Estimated by a model fitted to DFT

Formula & Method & Remark & Work of separation W$_{sep}$ [J/m²] \\
\hline
GaAs(100) [F$\bar{4}$3m] covered by TiO$_2$(100) [P4$_2$/mnm] & estimated r2SCAN+rVV10 & - & 0.46 \\
WS$_2$(0001) [P6$_3$/mmc] covered by PrCd(111) [Pm$\bar{3}$m] & estimated r2SCAN+rVV10 & this method failed a lab check: work of separation & 1.18 \\
Si(111) [Fd$\bar{3}$m] covered by MnAs(10$\bar{1}$1) [P6$_3$/mmc] & estimated r2SCAN+rVV10 & this method failed a lab check: work of separation & 2.19 \\
CaSe(100) [Fm$\bar{3}$m] covered by Cu$_2$O(110) [Pn$\bar{3}$m] & estimated r2SCAN+rVV10 & - & 1.21 \\
Bi(0001) on NaCl(001) (rock salt structure) & estimated r2SCAN+rVV10 & this method failed a lab check: a work of adhesion's change between two substrates & 0.22 \\
BaHBr(001) [P4/nmm] covered by Bi$_2$Ir$_2$O$_7$(100) [Fd$\bar{3}$m] & estimated r2SCAN+rVV10 & this method failed a lab check: work of separation & 0.34 \\
Co(0001) [P6$_3$/mmc] covered by Na(100) [Im$\bar{3}$m] & estimated r2SCAN+rVV10 & - & 1.34 \\
Gd$_2$BiO$_2$(103) [I4/mmm] covered by WC(10$\bar{1}$0) [P$\bar{6}$m2] & estimated r2SCAN+rVV10 & - & 1.87 \\
Pm-3m Pd3Sn(110) on I4/mmm Gd2BiO2(001) & estimated r2SCAN+rVV10 & - & 3.17 \\
CaAgP(10$\bar{1}$0) [P$\bar{6}$2m] covered by Al(111) [Fm$\bar{3}$m] & estimated r2SCAN+rVV10 & this method failed a lab check: work of separation & 1.77 \\
Pm-3m KMgF3(100) on Pm-3m SrTiO3(110) & estimated r2SCAN+rVV10 & - & 0.77 \\
SrZrO$_3$(110) [Pm$\bar{3}$m] covered by CuAl(001) [C2/m] & estimated r2SCAN+rVV10 & this method failed a lab check: work of separation & 1.57 \\
R-3m CdCN2(01-12) on P21 HfZrO4(001) [ferroelectric hafnia (100)] & estimated r2SCAN+rVV10 & - & 0.99 \\
YGe(010) [Cmcm] covered by Cr$_5$B$_3$(112) [I4/mcm] & estimated r2SCAN+rVV10 & - & 3.42 \\
I4/mmm Gd2BiO2(001) on Pnma PtGe(011) & estimated r2SCAN+rVV10 & - & 2.25 \\
Fd-3m LiZn(100) on Fm-3m RbF(100) & estimated r2SCAN+rVV10 & this method failed a lab check: work of separation & 0.48 \\
NiSi$_2$(111) [Fm$\bar{3}$m] covered by Hf$_3$Al$_3$C$_5$(0001) [P6$_3$/mmc] & estimated r2SCAN+rVV10 & - & 2.73 \\
F-43m AlP(110) on Fm-3m PbS(100) & estimated r2SCAN+rVV10 & - & 0.81 \\
Na(110)/Nb$_2$O$_5$(100) (B-type pentoxide structure) interface & estimated r2SCAN+rVV10 & this method failed a lab check: a work of adhesion's change between two substrates & 1.37 \\
AgCl(100) [Fm$\bar{3}$m] covered by Sr$_2$Ru$_3$O$_{10}$(10$\bar{1}$) [C2/m] & estimated r2SCAN+rVV10 & this method failed a lab check: work of separation & 0.72 \\
NdHg(111) [Pm$\bar{3}$m] covered by ScPt$_3$(111) [Pm$\bar{3}$m] & estimated r2SCAN+rVV10 & - & 3.14 \\
Pnnm PtGe2(010) on Fm-3m Co2MnGe(100) & estimated r2SCAN+rVV10 & - & 3.44 \\
P-31m Ta2N(10-10) on R-3m TlBiS2(01-12) & estimated r2SCAN+rVV10 & this method failed a lab check: work of separation & 2.15 \\
Fm-3m Pd(100) on Pca21 Bi2MoO6(100) & estimated r2SCAN+rVV10 & this method failed a lab check: work of separation & 1.3 \\